Surrogate-model predictions

[surrogate r²SCAN+rVV10] ScS(100)/YCrO₃(100) interface (remark: this method failed a lab check: work of separation): separation work = 1.4 J/m^2
[surrogate r²SCAN+rVV10] TbMg(110)/TmMg(100) interface: separation work = 2.1 J/m^2
[surrogate r²SCAN+rVV10] TiB₂(101̄1)/Mo₃Ga(110) interface: separation work = 4.6 J/m^2
[surrogate r²SCAN+rVV10] TiB₂(101̄1)/BaNbO₃(110) interface: separation work = 1.9 J/m^2
[surrogate r²SCAN+rVV10] Ba₂CaWO₆(112)/AgGaS₂(101) interface: separation work = 0.8 J/m^2
[surrogate r²SCAN+rVV10] Pb(111)/CaAl₄O₇(100) interface (remark: this method failed a lab check: work of separation): separation work = 0.4 J/m^2
[surrogate r²SCAN+rVV10] Ni₃Sn₄(001)/KF(100) interface (remark: this method failed a lab check: work of separation): separation work = 0.3 J/m^2
[surrogate r²SCAN+rVV10] TiSi₂(001) (Cmcm)/α-W(110) interface: separation work = 4.4 J/m^2